Surrogate-model predictions

- TaGe2(10-11)/Sb2Te3(0001) interface: ML-estimated r2SCAN+rVV10 (remark: this method failed a lab check: work of separation) work of separation 0.97 J/m²
- Pm-3m RuAl(110) on Fm-3m Rh(100): ML-estimated r2SCAN+rVV10 work of separation 4.84 J/m²
- Sc3InN(110)/PbSe(100) interface: ML-estimated r2SCAN+rVV10 (remark: this method failed a lab check: work of separation) work of separation 1.6 J/m²
- Ga(001)/Ti3B4(001) interface: ML-estimated r2SCAN+rVV10 work of separation 2.92 J/m²
- P42/mnm IrO2(101) on Cmcm TaB(001): ML-estimated r2SCAN+rVV10 work of separation 4.31 J/m²
- Fm-3m YH2(111) on P6/mmm AlB2(0001): ML-estimated r2SCAN+rVV10 work of separation 2.72 J/m²
- Mo(111)/CdTe(111)A interface: ML-estimated r2SCAN+rVV10 (remark: this method failed a lab check: work of separation) work of separation 2.15 J/m²
- TiTe2(0001)/ZrMo2O8(20-1) interface: ML-estimated r2SCAN+rVV10 (remark: this method failed a lab check: work of separation) work of separation 0.23 J/m²